At the ML-DFT (r2SCAN) level, Lu3Si5 in contact with H-terminated diamond (100) shows an interfacial energy γ of 1.55 J m-2.
According to ML-r²SCAN+rVV10 with HSE06 band edges, N on O's site in Al3V4ZnO15 (space group P-1) (in the growth that favours it most) (remark: further charges may be stable) has a defect formation energy E^f for a mid-gap Fermi level of 2.83 eV.
According to ML-r²SCAN+rVV10, BeGa2Hg6S10 (space group R3) has a bulk modulus K of 58 GPa.
According to ML-DD-RSH-CAM with spin-orbit coupling, Ag4Mo5O17 (space group P-1) has a predicted band gap of 3.87 eV.
At the ML-r²SCAN+rVV10 with HSE06 band edges level, Bi2In4S9 (001)/Ca2Ta2O7 (110) shows a valence-band edge of Bi2In4S9 above that of Ca2Ta2O7 of 0.37 eV.
According to ML-hybrid DFT (HSE06), Mg6Ti4Tl4Ge3O22 (space group I-42d) has a formation energy of -2.36 eV atom⁻¹.
At the ML-r²SCAN+rVV10 level, a neutral As vacancy in Cs6RbSiAs7S15 (space group P1) (As-rich) shows an energy of formation of 0.98 eV.
At the ML-DFT (r2SCAN) level, the LuTaC2 (103) surface (space group Pnma) shows a surface energy of 2.17 J m-2.